ML-r2SCAN+U predicts that BaCrO3 in P63/mmc has a T$_{Debye}$ of 504 K.
ML-r2SCAN+U gives HO$_9$Pb$_2$ScTi$_2$ in P2$_1$/m, No. 11 a T$_{Debye}$ of 383 K.
ML-DFT (r2SCAN) gives B$_4$TiV$_3$ in Pmm2, No. 25 a T$_{Debye}$ of 1013 K.
ML-DFT (r2SCAN) predicts that Ba2Si3O8 in C2/m has a T$_{Debye}$ of 379 K.
ML-DFT (r2SCAN) predicts that In$_2$O$_4$Sn in Cmcm, No. 63 has a T$_{Debye}$ of 372 K.
ML-DFT (r2SCAN) predicts that In$_3$RuY$_{10}$ in P6$_3$/mmc, No. 194 has a T$_{Debye}$ of 236 K.
ML-DFT (r2SCAN) predicts that BiCo2Si2 in I4/mmm has a T$_{Debye}$ of 337 K.
ML-DFT (r2SCAN) gives LiS$_4$SnY in Imma, No. 74 a T$_{Debye}$ of 306 K.